Estimates for ideal, clean interfaces

At the estimated r2SCAN+rVV10 level, RbLuO2(10-14) (R-3m)/Gd2Sn2O7(110) (Fd-3m) shows a work of separation of 1.3 J/m².
According to estimated r2SCAN+rVV10, Ni3Ge(100) (Pm-3m)/MnIr(112) (P4/mmm) has a work of separation of 4.56 J/m².
At the estimated r2SCAN+rVV10 level, Pm-3m HoTl(110) on P2/c YTaO4(001) (remark: this method failed a lab check: work of separation) shows a work of separation of 1.5 J/m².
According to estimated r2SCAN+rVV10, CaF2(110) covered by Rh(001) (remark: this method failed a lab check: a work of adhesion's change between two substrates) has a work of separation of 0.72 J/m².
According to estimated r2SCAN+rVV10, ZrPtGe(101) (Pnma)/Ag2SO4(001) (Fddd) (remark: this method failed a lab check: work of separation) has a work of separation of 2.19 J/m².
According to estimated r2SCAN+rVV10, YSi2(10-11) (P6/mmm)/ZrTe5(021) (Cmcm) has a work of separation of 0.69 J/m².
At the estimated r2SCAN+rVV10 level, NdS2(100) (P21/c)/GeTe(100) (Fm-3m) shows a work of separation of 0.96 J/m².
At the estimated r2SCAN+rVV10 level, P-3m1 SnS2(0001) on P63/mmc Zr2N2S(0001) shows a work of separation of 0.62 J/m².